# A fitted model's guesses for possibly hypothetical materials

We ran ML-r²SCAN on Sr2CoGe2O7 [Ama2] and found that its vibrational free energy (600 K) is -67 meV/atom.
When Zr3N4 [Fd-3m] is calculated with ML-r²SCAN, the vibrational free energy (600 K) is -41 meV/atom.
When Ba3Sr2Ge2N6 [Pnma] is calculated with ML-r²SCAN, the vibrational free energy (600 K) is -108 meV/atom.
We ran ML-r2SCAN+U on LuVO3 [Pnma] and found that its vibrational free energy (600 K) is -48 meV/atom.
When Li3Ga3Sb2P2 [P42/mnm] is calculated with ML-r2SCAN+rVV10, the vibrational free energy (600 K) is -133 meV/atom.
When Sc3GaO6 [R-3] is calculated with ML-r²SCAN, the vibrational free energy (600 K) is -24 meV/atom.
When Cs10Si4Te3 [P2] is calculated with ML-r2SCAN+rVV10, the vibrational free energy (600 K) is -279 meV/atom.
When HfTi7Al8C8N8 [P3m1] is calculated with ML-r²SCAN, the vibrational free energy (600 K) is 5 meV/atom.
We ran ML-r2SCAN+rVV10 on Cr12H14N4Ag2 [P-1] and found that its vibrational free energy (600 K) is 45 meV/atom.
We ran ML-r²SCAN on Sr3YCu12Pt4 [I4mm] and found that its vibrational free energy (600 K) is -192 meV/atom.
We ran ML-r2SCAN+U on K7Na14Fe7Si2O21 [P-1] and found that its vibrational free energy (600 K) is -93 meV/atom.
When Th2Sc2Bi2S5O5 [I-42m] is calculated with ML-r²SCAN, the vibrational free energy (600 K) is -111 meV/atom.
We ran ML-r²SCAN on YGeCu [Pnma] and found that its vibrational free energy (600 K) is -169 meV/atom.
We ran ML-r²SCAN on WPt [Cmmm] and found that its vibrational free energy (600 K) is -174 meV/atom.
When Nb2GeSb2Ru2O15 [R-3] is calculated with ML-r²SCAN, the vibrational free energy (600 K) is -26 meV/atom.
We ran ML-r2SCAN+rVV10 on Sr3In10Sb3As7 [P-1] and found that its vibrational free energy (600 K) is -223 meV/atom.